Estimates, from a fitted model

Columns: ML-estimated band gap [electron-volts]; ML-estimated characteristic Debye temperature [K]
Si0.1Sn0.9Ge is 0.39, 275
ZnO0.58S0.42 is 2.9, 374
Ge0.6Pb0.4Se is 0.8, 175
BaHgSe4Sn is 2.2, 161
AlY3Se6 is 2.3, 250
InAgSbO4 is 2.6, 331
Tm4Cs2GeS9 is 2.7, 235
HoCuO2 is 3.5, 319
Fe0.99Cr0.01F3 (R-3c) is 3.9, 383
RhGeS is 1.0, 443
La3MoCl3Se6 is 1.6, 220
tetragonal ZnP1.2As0.8 (P4_32_12) is 1.8, 352
AgBiSe0.46S0.54O is 1.2, 222
K8RbIn3Sb6 is 0.9, 166
trigonal IrK3Cl6 (P-31c) is 2.4, 175
ReSrH9 is 3.7, 317